Output of a DFT surrogate (not first-principles results)

When amorphous SiCNH (atomic ratio Si:C:N:H = 11:50:13:26, ρ = 2.820 g/cm³) is calculated with ML-r2SCAN+rVV10 (remark: a learned potential made the glass), the Young's modulus is 344 GPa.

We ran ML-r²SCAN on the (201) surface of triclinic SrCuInSe<sub>3</sub> (strontium copper indium selenide) [P1, No. 1] and found that its ionization energy is 4.8 eV.

When CsK3MgO3 [P-31c] is calculated with ML-HSE06, the predicted energy gap is 3.0 eV.

We ran ML-r²SCAN on the ZnO(000-1)/YCu<sub>2</sub> interface and found that its energy per unit interface area is -3.9 J/m2.

We ran ML-r²SCAN on a dilute Sb solute in Re [P63/mmc] and found that its solution energy relative to the elemental solute is 1.7 eV.

When triclinic Ag<sub>4</sub>SnGeSe<sub>6</sub> [P-1, No. 2] is calculated with ML-TASK, the predicted energy gap is 1.1 eV.

When orthorhombic Cr<sub>36</sub>GaGe<sub>23</sub> (chromium gallium germanide) [Pmm2, No. 25] is calculated with ML-r²SCAN, the E<sub>form</sub> is 0.0 eV per atom.

When P4/nmm CuMnAs(100) on Pm-3m LaPb3(110) is calculated with ML-r2SCAN+rVV10 (remark: this method failed a lab check), the ideal work of separation is 1.7 J/m2.

We ran ML-r2SCAN+rVV10 on the (110) surface of Na16AgPt [Pmn21] and found that its surface energy per unit area is 0.3 J/m2.

When tetragonal Ca-Sr-Ag compound Ca<sub>4</sub>SrAg<sub>4</sub> [I4mm, No. 107] is calculated with ML-r²SCAN, the Drude plasma energy ħΩ_p is 4.5 eV.

When the P<sub>S</sub> defect in monoclinic Cu<sub>2</sub>CdGeSe<sub>3</sub>S [Cm, No. 8] is calculated with ML-DD-RSH-CAM (remark: further charges may be stable), the (0/-1) level relative to the valence band maximum is 0.7 eV.

When rhombohedral La-Au-Zn-Al compound LaAu<sub>4</sub>Zn<sub>2</sub>Al [R-3m, No. 166] is calculated with ML-r²SCAN, the shear modulus μ is 29 GPa.

When cubic Ca-In-Cu-Au compound Ca<sub>2</sub>In<sub>10</sub>CuAu<sub>5</sub> [F-43m, No. 216] is calculated with ML-PBEsol + spin-orbit coupling, the ρ(300 K) is 27 μΩ-cm.

We ran ML-r²SCAN on the Co_Ni–Ni_Co double antisite in tetragonal Co<sub>2</sub>NiSi (cobalt nickel silicide) [I-4m2, No. 119] (charge: 0) and found that its energy cost of swapping two nearby atoms is -0.1 eV.

When crystalline Cr<sub>3</sub>Al/amorphous HfO<sub>2</sub> is calculated with ML-r²SCAN (remark: a learned potential made the glass; this method failed a lab check), the gate electrode EWF is 3.9 eV.

We ran an ML model of a dielectric-dependent hybrid + spin-orbit coupling on the LaAl<sub>0.25</sub>Y<sub>0.75</sub>O<sub>3</sub>/PbHf<sub>0.25</sub>Ti<sub>0.75</sub>O<sub>3</sub> heterojunction, (001) orientation, at the in-plane lattice constant of PbZr<sub>0.75</sub>Sn<sub>0.25</sub>O<sub>3</sub> (remark: this method failed a lab check) and found that its conduction band step from the first layer to the second layer is -3.2 eV.